Neural-network predictions for materials that may not exist.

rubidium neodymium selenide (RbNdSe2) (space group R-3m) by ML-r2SCAN+rVV10 shifted to the HSE06 gap (remark: 4f levels left out) -> estimated onset above band gap 0.612 eV